According to ML-r²SCAN+rVV10, Zr3Zn2Sn3P2S18 (space group Cmc21) has a transverse contraction ratio of 0.27.

According to ML-r²SCAN+rVV10, MgP2 (space group I41/amd, tetragonal) has a transverse contraction ratio of 0.30.